Pd$_{2}$Zn (space group #15) was studied in ML-HSE06, where its estimated VBM–CBM gap equals 0.00 eV. Within ML-HSE06, a substitutional Ga impurity at the Gd site in gadolinium disilicate (Gd$_{2}$Si$_{2}$O$_{7}$) (space group #12) (remark: further charges may be stable) is found to have a (0/-1) charge transition level above the VBM of 4.94 eV.